This document contains no calculations or measurements, only machine-learned estimates of what each named method would give. Some random noise has been added.

What does surrogate HSE06 give for the stepwise interstitial binding energy of a vacancy with three Ge on neighbouring lattice sites in Si with interstitial Ta attached (remark: all defects neutral)? 2.5 eV.
In surrogate r2SCAN, the segregation energy (dopant energy at the best interface site minus that inside the semiconductor) associated with ZrIr2 on Si(001) with Sc at an interstitial site at the interface (remark: an idealized interface) is -2.37 eV.
The predicted dopant segregation energy (best interface site relative to the semiconductor interior, negative if the interface is preferred) for substitutional Ga placed at the Ni2Si-on-SiGe(001) interface (remark: an idealized interface), using surrogate r2SCAN, is about -0.2 eV.
Q: What is the surrogate HSE06 interstitial-to-cluster binding energy for the complex formed when an extra Co atom between lattice sites joins the Si3V complex in Ge (Fd-3m) (remark: all defects neutral)? A: 4.2 eV.
For Tl(0001) on aluminium diboride-type MgB2(10-11) with B at 0.88 monolayer coverage trapped beneath the film (remark: this method has passed no lab check, and failed one on pairs that react), the relaxed work of adhesion expected from surrogate r2SCAN+rVV10 is 1.3 J/m2.
Using surrogate HSE06, we find that the interstitial-to-cluster binding energy for Hf at an interstitial site attached to the vacancy-centred Se4V cluster in germanium (remark: all defects neutral) is 2.2 eV.
Within the surrogate HSE06 approximation, the total cluster binding energy for a single SnP2V defect in Ge (remark: all defects neutral) takes the value 3.2 eV.
The surrogate r2SCAN prediction for the relaxed adhesion energy (work per area to split the interface, minimized over which surface keeps the impurity) of Bi(0001)/Al-ended Nb2AlC(0001) (211 MAX structure) with Cl at an areal density of 2.4 nm^-2 between film and substrate (remark: not checked against measurements) is 0.2 J/m².
With the surrogate HSE06 functional, the defect-pair binding energy for the first-neighbour pair formed by the Se_Si substitutional defect and Ta on the Ge sublattice in SiGe (F-43m) (remark: all defects neutral) works out to 1.4 eV.
For the total binding energy (energy released on assembling the neutral cluster from isolated neutral defects) for a single As3InV defect in Ge (Fd-3m), the surrogate HSE06 value is about 5.71 eV.
The binding energy (drop in energy from two distant neutral defects to one neutral pair) obtained with surrogate HSE06 for the 1NN complex of an interstitial O atom with a single Hf interstitial in GaN is 4.3 eV.
The surrogate HSE06 neutral binding energy (referenced to the two isolated neutral defects, positive if pairing is favoured) for an interstitial Na atom immediately neighbouring substitutional Co on the Sn site in rutile SnO2 is about 3.1 eV.
For the minimum segregation energy (interface minus semiconductor interior, at the most favourable site) of an interstitial Ru atom where TiCu2Al meets Si(111) (remark: an idealized interface), surrogate r2SCAN yields about -2.2 eV.
